ML-r2SCAN+rVV10 gives melt-quenched amorphous GeZnTiOxNy (Ge:Zn:Ti = 53:42:5, O:N = 54:46) (remark: a learned potential made the glass) an E-modulus of 103 GPa.
ML-r2SCAN+rVV10 gives KSc₂₇Se₂₄S₆ (#157) a predicted bandgap of 0.00 eV.
ML-HSE gives V₃S₂ (#139) a predicted bandgap of 0.00 eV.
ML-r²SCAN gives a (001) slab of Ra₂ThO₄ (#55) a valence band maximum below the vacuum level of 3.43 eV.
ML-r2SCAN+rVV10 predicts that a neutral La vacancy in La4N3F (Cmmm) (La-rich) has a formation enthalpy of 2.36 eV.
ML-HSE predicts that a nitrogen atom occupying an oxygen lattice site in Lu₃Ga₅O₁₂ garnet (remark: further charges may be stable) has a (+1/0) level relative to the valence band maximum of 1.83 eV.
ML-r²SCAN gives the a-Al₂O₃/Fe₃Ti interface, interfacial oxygen 2 nm⁻² (remark: a learned potential made the glass) a W_sep (unrelaxed) of 2.81 J/m2.
an ML model of a dielectric-dependent hybrid with spin–orbit coupling predicts that Ba0.5Ca0.5GeO3/LaAl0.25Ga0.75O3 on Sr0.5Pb0.5SnO3(001) (remark: this method failed a lab check) has a valence band lineup (Ba₀.₅Ca₀.₅GeO₃ measured from LaAl₀.₂₅Ga₀.₇₅O₃) of -0.01 eV.